These calculated values have been blurred a little, so none is exact

When a vacancy left by a missing Si atom paired with C occupying one Si site at nearest-neighbour distance in SiGe, ordered as zinc blende (the real alloy is random) is calculated with approximate HSE06 (remark: C_Si–v_Si(-2) can rearrange into a lower defect; C_Si–v_Si(-3) can rearrange into a lower defect; C_Si–v_Si can rearrange into a lower defect; at or just beyond a band edge in HSE06), the ε(-2/-3) measured down from the conduction band edge is -0.13 eV.